Estimates, from a fitted model

For each compound: ML-estimated volume per atom [Å³ per atom]; ML-estimated Debye temperature [K]; ML-estimated thermal conductivity [W m⁻¹ K⁻¹]; ML-estimated melting point T_m [K]; ML-estimated formation enthalpy [eV/atom]
SbAsF₂: 20, 180, 1.98, 532, -1.37
Mn(CrSe2)2 [Fd-3m]: 21, 256, 3.09, 1502, -0.77
Eu₂Cd₂Sb₃: 30, 182, 1.06, 1207, -0.77
PrH10N2Cl5O: 13.6, 259, 0.83, 537, -1.09
MnNbGeRu: 14.1, 440, 9.0, 1898, -0.40
Cs₂NaSc₀.₉₅Cr₀.₀₅Br₆: 34, 157, 0.60, 983, -2.05
SMn7O12: 11.6, 448, 3.02, 1451, -1.99
CsRuF₄: 17.3, 219, 1.29, 879, -2.34
LuNi: 18.7, 231, 36.0, 1466, -0.44
Rb₃CS₃F: 27, 174, 0.68, 798, -1.35
NaCr₅Pt₈: 15.3, 299, 15.7, 1748, -0.30
Ba₃Ru₄Si₄: 24, 232, 11.5, 1580, -0.62
K3Sb2I9: 44, 119, 0.337, 772, -0.88
NdGa₀.₅Ge₀.₅: 26, 267, 4.57, 1610, -0.83
triclinic Sr₁₆Nb₅N₁₉ [No. 2]: 18.7, 334, 2.42, 1740, -1.14
NaBrCl2: 27, 158, 0.81, 375, -1.10